Rough figures, taken from calculations and perturbed at random

hafnon (HfSiO4), nearest-neighbor pair of P on the Si site and La substituting for Hf by approximate HSE06 → ε(+1/0) referenced to the valence band edge -0.13 eV